amorphous Sb27Ga7Ge5S35Se26 / an ML model of a learned potential / ρ 4.35 g/cm³